F-43m InP(110) on P63mc InN(10-10) by ML-r²SCAN+rVV10 (remark: this method failed a lab check) -> ideal work of separation (W_sep) 1.4 J/m²
hexagonal BeO (10-10)/tetragonal GeO2 (100) interface by ML-r²SCAN+rVV10 (remark: this method failed a lab check) -> ideal work of separation (W_sep) 0.7 J/m²
monoclinic SrGa4O7 (100)/cubic RbCaF3 (100) interface by ML-r²SCAN+rVV10 (remark: this method failed a lab check) -> ideal work of separation (W_sep) 1.5 J/m²
cubic LaAlO3 (110)/columbite CaNb2O6 (010) interface by ML-r²SCAN+rVV10 (remark: this method failed a lab check) -> ideal work of separation (W_sep) 1.8 J/m²